# ML estimates (not first-principles results)

1. Hf2Cu/AlN(000-1) Schottky junction: ML-r²SCAN with HSE06 band edges (remark: this method failed a lab check) barrier height Φ_Bn 1.15 eV
2. SiNi7Sn2 (C2/m): ML-r²SCAN G-modulus 59 GPa
3. tetragonal Rb6MgCd3Au2Cl6F18 (I4/mmm): ML-r²SCAN+rVV10 electron band mass 1.67 mₑ
4. amorphous S35Sb5Sn18Te42: ML-r²SCAN with HSE06's shift (remark: a learned potential made the glass; this method failed a lab check) predicted Tauc gap 0.58 eV